Surrogate-model predictions

When V(110)/TaSi2(0001) is calculated with estimated r2SCAN+rVV10 (remark: this method has passed no lab check, and failed one on pairs that react), the interfacial cleavage energy is 5.5 J m⁻².